# Properties predicted by machine learning for known or invented materials (not simulated directly)

La$_2$Au$_2$BiSb (P$\bar{6}$m2, hexagonal) by ML-r2SCAN+rVV10 → interband imaginary permittivity ε″ at 0.75 eV 14.0
La12Nb3Sn3Te5S6 (C2/m) by ML-DFT-r2SCAN → solar absorptivity of the opaque material 61.7 %
Y8CuTe4Se3 (R-3m) by ML-r2SCAN+rVV10 → unscreened Drude ħω_p 2.56 eV
MgSeAs (P4/nmm) by ML-r2SCAN+rVV10 → 44 component of the elastic stiffness tensor in Voigt notation 16.6 GPa